Ba2Bi10O17 (P1)
functional: ML-r2SCAN+rVV10
m_h: 6 mₑ